Formula	Space group	Case	Functional	Remark	Result
Nb4GaC3(10-12) surface	P63/mmc	-	ML-DFT-r2SCAN	-	work function 3.5 eV
Cr22Cu4N7Zr67 glass	-	-	ML-DFT-r2SCAN	a learned potential made the glass; the modulus is about 15% above a fully relaxed glass's	Young's modulus 78 GPa
Ca2NiAs3O10	C2/m	-	ML-DFT-HSE06	-	electronic permittivity 3.2
Zr4ZnS	P4/mcc	(110) surface	ML-DFT-r2SCAN	-	work function 3.4 eV
MgTi4Co2Pd10	I4/mmm	-	ML-DFT-PBEsol	-	resistivity at 300 K 25 μΩ cm
amorphous Ge43Ga14Te43	-	-	ML-r2SCAN with HSE06's shift	a learned potential made the glass; this method failed a lab check	predicted Tauc gap 0.5 eV
cubic Mn-I boracite (Mn3B7O13I)	-	(110) surface, from the bulk band edges	ML-DFT-HSE06	-	ionization potential 7.1 eV
In0.125Ga0.875As0.4375Sb0.5625/In0.4375Al0.5625As0.375P0.625 heterojunction, strained to GaP (001)	-	-	ML-HSE06 with spin–orbit coupling	this method failed a lab check	electron barrier from the first layer into the second 0.0 eV
SnC2NH8I3	Pm	-	ML-DFT-r2SCAN	-	mean electron effective mass 0.5 electron masses
ZrCoPdAl	F-43m	-	ML-DFT-r2SCAN	-	shear modulus 65 GPa
NiSi2 (111)–monolayer GeSe interface	-	-	ML-r2SCAN+rVV10	-	unrelaxed work of separation 1.1 J/m²
InGaSb2	P-4m2	point defect Sn_In	an ML model of the study of a defect (r2SCAN+rVV10, against HSE06's band edges)	further charges may be stable	defect's formation energy in mid-gap, under the growth that favours it 0.1 eV
Ga2Zr2O2P2Br3F	P-3m1	-	ML-r2SCAN+rVV10	-	bulk modulus 42 GPa
amorphous As95B5 oxynitride with 90% N	-	-	ML-r2SCAN+rVV10	a learned potential made the glass	density 4.4 g/cm³
LiGdMnO3	Cmcm	for T = 300 K	ML-r2SCAN+U	-	isotopically pure lattice thermal conductivity 6 W/(m K)
ThMo2C(001) surface	C2/m	-	an ML model of the study of adsorption in HSE06 (starting from r2SCAN's structures)	-	adsorption energy of H by HSE06 -1.0 eV
V4NiB4	Immm	-	ML-DFT-r2SCAN	-	shear modulus 206 GPa
TaNi3 on Si(110), with segregated Sc	-	-	ML-r2SCAN with HSE06 band edges	this method failed a lab check	electron barrier 0.4 eV
NiB (110) (Cmcm)/MgO (100) (Fm-3m) Schottky contact	-	-	ML-r2SCAN+rVV10 with HSE06 band edges	this method failed a lab check	electron barrier 3.3 eV
Ge25Se68Si7 glass	-	-	ML-r2SCAN+D3	a learned potential made the glass	formation energy -0.2 eV/atom
CaY2S4	Cmcm	for T = 300 K	ML-r2SCAN+rVV10	-	isotopically pure lattice thermal conductivity 3.1 W/(m K)
BaTi0.75Hf0.25O3/PbTi0.5Sn0.5O3 heterojunction, strained to Sr0.5Pb0.5Zr0.75Ti0.25O3 (001)	-	-	an ML model of a dielectric-dependent hybrid with spin–orbit coupling	this method failed a lab check	hole barrier from the first layer into the second -0.7 eV
Si0.59La0.34Ti0.07OxNy glass (N/(N+O) = 0.13)	-	-	an ML model of a learned potential	-	density 4.0 g/cm³
RbLaO2 (10-14) (R-3m) covered by ZnSnP2 (110) (I-42d)	-	-	ML-r2SCAN+rVV10	this method failed a lab check	work of separation 0.6 J/m²